crystal & symmetry & method & estimated lowest direct bandgap including spin-orbit interaction [eV] \\
\hline
SrNbSbO6 & P-31c & ML-HSE06 & 4.46 \\
triclinic Rb4Cd3Cl10 & No. 2 & ML-HSE06 & 4.62 \\
orthorhombic Mg4Tl2In4H7Br7 & No. 29 & ML-HSE06 & 2.06 \\
Tl2CuI2Br2 & Ibam & ML-HSE06 & 1.11 \\
monoclinic Zn2Si5O12 & No. 5 & ML-HSE06 & 6.20 \\
tetragonal K3Hg2Br2F5 & No. 139 & ML-HSE06 & 3.46 \\
RbTl3O2 & C2/m & ML-HSE06 & 1.68 \\
tetragonal Cs2TiICl5 & No. 107 & ML-r²SCAN+rVV10 & 1.39 \\